# Properties predicted by machine learning for possibly hypothetical materials

Au2Pd2Ta in C2/m was studied in ML-r2SCAN, where its heat of formation equals -0.31 eV per atom.